Task: estimate the ML-r²SCAN result for amorphous Sb76Hf21Ta3 oxide (remark: a learned potential made the glass).
Answer: static relative permittivity εr 15

Q: What does ML-r²SCAN give for amorphous silicon lithium oxynitride (Si₀.₉₁Li₀.₀₉O₁.₅₉₉N₀.₁₇₈) (remark: a learned potential made the glass)?
A: The static relative permittivity εr is 4.6.

Task: estimate the ML-r²SCAN result for amorphous Ge10Se32Sc58 (remark: a learned potential made the glass).
Answer: static relative permittivity εr 17

Q: What does ML-r²SCAN give for amorphous Si₀.₄₇La₀.₃₃Ge₀.₁Zr₀.₁O₁.₈₄ (remark: a learned potential made the glass)?
A: The static relative permittivity εr is 12.

Q: What does ML-r²SCAN give for amorphous Y55Nb32Ge13 oxide (remark: a learned potential made the glass)?
A: The static relative permittivity εr is 19.

Task: estimate the ML-r²SCAN result for amorphous ZnInGaOx (Zn:In:Ga = 52:26:22) (remark: a learned potential made the glass).
Answer: static relative permittivity εr 13

Q: What does ML-r²SCAN give for amorphous Hf₀.₃₃Sc₀.₃La₀.₂₃Al₀.₁₄O₁.₆₆ (remark: a learned potential made the glass)?
A: The static relative permittivity εr is 20.

Q: What does ML-r²SCAN give for amorphous Bi₀.₈₅Zr₀.₁₁P₀.₀₄O₁.₅₉ (remark: a learned potential made the glass)?
A: The static relative permittivity εr is 26.

Q: What does ML-r²SCAN give for amorphous Hf₀.₄₈As₀.₂₇Te₀.₂₅ (remark: a learned potential made the glass)?
A: The static relative permittivity εr is 19.

Task: estimate the ML-r²SCAN result for amorphous Se₀.₆₁Sn₀.₂₇S₀.₁₂ (remark: a learned potential made the glass).
Answer: static relative permittivity εr 14

Q: What does ML-r²SCAN give for amorphous Si40Ge26Se34 (remark: a learned potential made the glass)?
A: The static relative permittivity εr is 13.

Task: estimate the ML-r²SCAN result for amorphous Ta63Hf17Sc15Si5 oxide (remark: a learned potential made the glass).
Answer: static relative permittivity εr 17

Q: What does ML-r²SCAN give for amorphous Zr64Sn36 oxynitride with 33% N (remark: a learned potential made the glass)?
A: The static relative permittivity εr is 25.

Task: estimate the ML-r²SCAN result for amorphous Hf69B31 oxide (remark: a learned potential made the glass).
Answer: static relative permittivity εr 14

Task: estimate the ML-r²SCAN result for amorphous Zn₀.₆₃Te₀.₁₉In₀.₁₈O₁.₂₈ (remark: a learned potential made the glass).
Answer: static relative permittivity εr 15

Task: estimate the ML-r²SCAN result for amorphous Fe52Ti48 oxide (remark: a learned potential made the glass).
Answer: static relative permittivity εr 23